## LaRh$_{2}$/β-Ga$_{2}$O$_{3}$(001) interface
ML-r2SCAN results
interface energy: -1.3 J/m²

## monoclinic WCaSr$_{2}$O$_{6}$, La substitutional on Ca (La$_{\mathrm{Ca}}$), optimal growth conditions for forming the defect
ML-r2SCAN with HSE06 band edges results
remark: further charges may be stable
formation energy with Fermi level in mid gap: -1.0 eV

## P4/nmm Bi2OS2(001) on I-42d CuAlS2(101)
ML-r2SCAN+rVV10 results
remark: this method failed a lab check
work of separation: 0.5 J/m²

## WTa–a-Al$_{2}$O$_{3}$ interface
ML-r2SCAN results
remark: a learned potential made the glass; this method failed a lab check
effective work function: 3.9 eV

## amorphous titanium tantalum zinc barium oxide (Ti$_{0.45}$Ta$_{0.45}$Zn$_{0.06}$Ba$_{0.04}$O$_{2.125}$)
ML-r2SCAN+rVV10 results
remark: a learned potential made the glass
formation energy: -3.1 eV/atom

## Na2TlHgF8 [I-4m2]
ML-r2SCAN results
hole mass: 7 m_e

## Pd(100)–ML HfSe$_{2}$ interface
ML-r2SCAN+rVV10 results
unrelaxed work of separation: 1.4 J/m²

## Ga$_{2}$AuIn [P2$_{1}$/c], In vacancy hopping, path: the easiest
ML-HSE06 on a learned potential's paths results
migration barrier: 0.9 eV

## BeLa–a-SiO$_{2}$ interface
ML-r2SCAN results
remark: a learned potential made the glass; this method failed a lab check
effective work function: 3.1 eV

## Ag$_{3}$Ru–a-HfO$_{2}$ interface
ML-r2SCAN results
remark: a learned potential made the glass
unrelaxed work of separation: 0.6 J/m²

## TaN(10$\bar{1}$1) [P$\bar{6}$2m] deposited on PbS(100)
ML-r2SCAN+rVV10 results
remark: this method failed a lab check
work of separation: 1.4 J/m²

## YLa$_{2}$Sr$_{17}$O$_{8}$ [P$\bar{3}$m1]
ML-r2SCAN results
predicted band gap: 0.0 eV